crystal; space group; system; method; remark; result
Nb₄O₁₅Ra₃Zr; P3, no. 143; -; ML-r²SCAN+rVV10, averaged at 300 K; -; direction-averaged hole mass 4.8 m0
AgNaSe₁₆Y₁₀; C2, no. 5; -; ML-r²SCAN+rVV10; -; effective mass of a hole (m*_h) 1.11 m0
bilayer of SrB₂Se₆; -; -; ML-r²SCAN+rVV10; this method failed a lab check; energy per unit area required to separate the layers 0.353 J m-2
AlCuSr; C2/m, no. 12; (100) slab; an ML model of the study of adsorption in HSE06 (starting from r²SCAN's structures); -; energy of hydrogen adsorption with the Heyd–Scuseria–Ernzerhof (HSE06) functional -0.51 eV